Surrogate-model predictions

surrogate r2SCAN+rVV10 predicts that cubic TiIr₃ (100)/oP₁₀-CrB₄ (101) has a work of separation of 5.29 J/m^2. surrogate r2SCAN+rVV10 predicts that bcc Ta (110)/Cu3Au-type PaIr₃ (100) has a work of separation of 5.85 J/m^2. surrogate r2SCAN+rVV10 gives orthorhombic Y₃Ge₅ (010)/bcc V (100) a work of separation of 2.91 J/m^2. surrogate r2SCAN+rVV10 gives MoSi2-type TaNi₂ (001)/tetragonal GeO₂ (101) (remark: this method failed a lab check: work of separation) a work of separation of 2.6 J/m^2. surrogate r2SCAN+rVV10 predicts that monoclinic MoO₂ (101̄)/C40 TaGe₂ (101̄1) has a work of separation of 1.62 J/m^2. surrogate r2SCAN+rVV10 predicts that orthorhombic Ir₃Si₄ (100)/cubic LaMg (100) has a work of separation of 2.9 J/m^2. surrogate r2SCAN+rVV10 predicts that tetragonal TaO₂ (100)/cubic CoGa (110) has a work of separation of 1.24 J/m^2. surrogate r2SCAN+rVV10 gives hexagonal Ho (0001)/α-Pt₂Si (100) a work of separation of 4.08 J/m^2. surrogate r2SCAN+rVV10 predicts that fcc Pb (110)/hexagonal Nb₅N₆ (101̄0) has a work of separation of 1.88 J/m^2. surrogate r2SCAN+rVV10 predicts that tetragonal FePt (001)/orthorhombic CaZrO₃ (001) (remark: this method failed a lab check: work of separation) has a work of separation of 2.03 J/m^2. surrogate r2SCAN+rVV10 gives C15 NdMg₂ (110)/orthorhombic PtGeSe (100) (remark: this method failed a lab check: work of separation) a work of separation of 2.39 J/m^2. surrogate r2SCAN+rVV10 gives Pbcn Mo2C(010) on Pm-3m Fe4N(111) a work of separation of 4.84 J/m^2. surrogate r2SCAN+rVV10 predicts that fluorite-type HgF₂ (110)/cubic ZnSe (100) has a work of separation of 1.3 J/m^2. surrogate r2SCAN+rVV10 predicts that P42/mnm Ti2N(210) on Fm-3m NiSi2(110) has a work of separation of 3.28 J/m^2. surrogate r2SCAN+rVV10 gives hcp Os (101̄0)/cubic TaC (100) a work of separation of 3.85 J/m^2. surrogate r2SCAN+rVV10 predicts that Cr (110) on top of Ta₂O₅ (110) (remark: this method failed a lab check: a work of adhesion's change between two substrates) has a work of separation of 1.61 J/m^2. surrogate r2SCAN+rVV10 predicts that Pm-3m RuAl(100) on F-43m GaSb(110) (remark: this method failed a lab check: work of separation) has a work of separation of 3.7 J/m^2. surrogate r2SCAN+rVV10 gives body-centered tetragonal In (101)/rhombohedral Sb₂Te₃ (0001) (remark: this method failed a lab check: work of separation) a work of separation of 0.46 J/m^2. surrogate r2SCAN+rVV10 predicts that cubic LuRh₂ (100)/cubic MgS (100) (remark: this method failed a lab check: work of separation) has a work of separation of 1.5 J/m^2. surrogate r2SCAN+rVV10 predicts that Fd-3m LuRh2(111) on P-3m1 La2O3(0001) (remark: this method failed a lab check: work of separation) has a work of separation of 1.49 J/m^2. surrogate r2SCAN+rVV10 predicts that trigonal Ge₂As₂Te₅ (0001)/cubic InP (111)A has a work of separation of 0.4 J/m^2. surrogate r2SCAN+rVV10 predicts that NiAl (110) on top of Al-terminated Ti₂AlN (0001) (remark: this method has passed no lab check, and failed one on pairs that react) has a work of separation of 2.98 J/m^2. surrogate r2SCAN+rVV10 predicts that orthorhombic ScSi (001)/columbite MgNb₂O₆ (100) (remark: this method failed a lab check: work of separation) has a work of separation of 1.52 J/m^2. surrogate r2SCAN+rVV10 predicts that cubic V₃Ge (110)/tetragonal PdS (101) (remark: this method failed a lab check: work of separation) has a work of separation of 4.72 J/m^2.